Estimated by a model fitted to DFT

compound; space group; case; theory; remark; result
Al2O3; R-3c; Sr migration by the interstitial mechanism, corundum, charge +2; surrogate r2SCAN; -; migration barrier 2.99 eV
gallium(III) nitride (GaN); -; C–F complex (C_N–F_N); ML-HSE06; -; pairing energy for C_N (q = -1) + F_N (q = +2) -> (C_N-F_N) (q = +1) (isolated defects minus complex) 1.12 eV
4H-silicon carbide; -; Ge–Ta complex (Ge_C–Ta_C); surrogate HSE06; -; pairing energy for Ge_C (q = 0) + Ta_C (q = +1) -> (Ge_C-Ta_C) (q = +1) (isolated defects minus complex) 0.03 eV
molybdenite (molybdenum disulphide); P63/mmc; B–Zn complex (B_Mo–Zn_Mo); ML-HSE06; shallow levels aren't counted; Ec − ε(0/1-) 1.17 eV
orthorhombic hafnia (HfO2); Pca21; Sn–Co complex (Sn_Hf–Co_i); surrogate HSE06; shallow levels aren't counted; ε(2+/1+) − Ev 2.81 eV
tetragonal zirconium dioxide (ZrO2); P42/nmc; interstitial Si diffusion, tetragonal, charge state 0; estimated HSE06; -; migration barrier 1.42 eV
silicon (Si); -; Cu–Na complex (Cu_i–Na_i); ML-HSE06; -; pairing energy for Fermi energy at the valence band edge (isolated defects minus complex) -0.23 eV
zinc-blende SiGe; F-43m; Co on Ge's site next to a vacancy of Si, an ordered alloy; ML-estimated HSE06; -; pairing energy for Co_Ge (q = 0) + v_Si (q = 0) -> (Co_Ge-v_Si) (q = 0) (isolated defects minus complex) 1.37 eV
zinc-blende GaAs; F-43m; Ti on Ga's site next to a vacancy of As; ML-HSE06; -; pairing energy for neutral pair from neutral constituents (isolated defects minus complex) 0.99 eV
monoclinic ordered Hf0.5Zr0.5O2; Pc; interstitial Cr diffusion, ordered ferroelectric, charge state +2; ML-HSE06; -; migration barrier 2.44 eV
rhombohedral lithium tantalate (LiTaO3); R3c; interstitial Zr diffusion, rhombohedral, charge state +2; ML-estimated HSE06; -; migration barrier 2.03 eV
bixbyite indium(III) oxide; Ia-3; C–Ca complex (C_O–Ca_In); ML-estimated HSE06; -; pairing energy for neutral pair from neutral constituents (isolated defects minus complex) 3.17 eV
h-boron nitride; P63/mmc; Si–Zr complex (Si_B–Zr_B); estimated HSE06; -; pairing energy for Si_B (q = +1) + Zr_B (q = +1) -> (Si_B-Zr_B) (q = +2) (isolated defects minus complex) -0.54 eV
trigonal silicon dioxide (SiO2); P3221; interstitial P diffusion, α-quartz, charge state +5; ML-predicted r2SCAN; -; migration barrier 1.88 eV